# Neural-network predictions for known or invented materials

According to ML-r2SCAN+rVV10, GdTeCl (P4/nmm) has a cohesive energy (E_coh) of 4.8 eV/atom. According to ML-r2SCAN+rVV10, C12H6Cl4 (P-1) has a cohesive energy (E_coh) of 5.1 eV/atom. At the ML-r2SCAN+rVV10 level, Li2SnSe3S (P3m1) shows a cohesive energy (E_coh) of 3.4 eV/atom. According to ML-DFT-r2SCAN, Ba4P2O9 (P-3c1) has a cohesive energy (E_coh) of 5.7 eV/atom. According to ML-r2SCAN+rVV10, Zn5OSe4 (I-4) has a cohesive energy (E_coh) of 3.1 eV/atom. According to ML-DFT-r2SCAN, HgCdCl4 (P-1) has a cohesive energy (E_coh) of 2.2 eV/atom. At the ML-r2SCAN+rVV10 level, SrLiCrAgBi2 (Amm2) shows a cohesive energy (E_coh) of 3.0 eV/atom. According to ML-DFT-r2SCAN, Sc2Pt2Si3 (Cmcm) has a cohesive energy (E_coh) of 5.8 eV/atom. According to ML-r2SCAN+rVV10, Na2SnO3 (P21/m) has a cohesive energy (E_coh) of 4.3 eV/atom. According to ML-DFT-r2SCAN, Sn2BiF6 (P4_2/mnm) has a cohesive energy (E_coh) of 3.8 eV/atom. According to ML-DFT-r2SCAN, Y3Hf14Zn12Ga6Ni6 (P3m1) has a cohesive energy (E_coh) of 4.5 eV/atom. At the ML-DFT-r2SCAN level, AlHf4Ge3S4 (P-42m) shows a cohesive energy (E_coh) of 5.5 eV/atom. According to ML-DFT-r2SCAN, SrHfGe3O9 (P-6c2) has a cohesive energy (E_coh) of 5.8 eV/atom. At the ML-DFT-r2SCAN level, Fe5Pt5Ir2 (C2/m) shows a cohesive energy (E_coh) of 5.7 eV/atom. According to ML-DFT-r2SCAN, BaRhSi2 (Cmcm) has a cohesive energy (E_coh) of 4.9 eV/atom. According to ML-DFT-r2SCAN, Zr2Pt3Co4CuSn5 (I-4m2) has a cohesive energy (E_coh) of 4.9 eV/atom. According to ML-DFT-r2SCAN, Ni5Cu6 (P1) has a cohesive energy (E_coh) of 4.2 eV/atom. According to ML-r2SCAN+rVV10, Ti6ON2 (P-31m) has a cohesive energy (E_coh) of 6.3 eV/atom. According to ML-DFT-r2SCAN, KPt4Ga4 (I422) has a cohesive energy (E_coh) of 4.4 eV/atom. According to ML-DFT-r2SCAN, Zr2MgCoSn (P2/c) has a cohesive energy (E_coh) of 4.5 eV/atom. According to ML-DFT-r2SCAN, Ba2AmTiO6 (P4/mmm) has a cohesive energy (E_coh) of 6.1 eV/atom. At the ML-DFT-r2SCAN level, Sc13TlSi2Ir4Au4 (R3c) shows a cohesive energy (E_coh) of 5.3 eV/atom. According to ML-DFT-r2SCAN, CaAg2AsS4 (I-42m) has a cohesive energy (E_coh) of 3.4 eV/atom. According to ML-r2SCAN+rVV10, Sc2GaBi3S9 (P213) has a cohesive energy (E_coh) of 4.2 eV/atom.